Learned estimates of DFT results for real and hypothetical materials (not calculations).

Formula	Symmetry	System	Theory	Remark	Result
bct In	-	dilute Fe solute	ML-r²SCAN	-	heat of solution from its element 1.4 eV
TaV2Co6PdPt2	R-3m	-	ML-r²SCAN	-	predicted band gap 0.0 eV
Cs3InI6	C2	-	ML-r2SCAN+rVV10	-	predicted band gap 2.4 eV
amorphous Sn58Si31W11 oxide	-	-	ML-r2SCAN with HSE06's shift	a learned potential made the glass; this method failed a lab check	predicted Tauc gap 3.6 eV
GaTi4N6	Cmcm	(130) surface	ML-RPBE	-	adsorption energy of H by RPBE -0.5 eV
CuCd2InS4	I-42m	-	ML-GW (G0W0 from HSE06)	-	predicted band gap 1.5 eV
GeSi3	P-4m2	point defect C(i)	an ML model of the study of a defect (r2SCAN, against HSE06's band edges)	further charges may be stable	defect's formation energy in mid-gap, under the growth that favours it 4.2 eV
a-Si0.7Ge0.22P0.08O2.04	-	-	ML-r2SCAN with HSE06's shift	a learned potential made the glass; this method failed a lab check	predicted Tauc gap 6.1 eV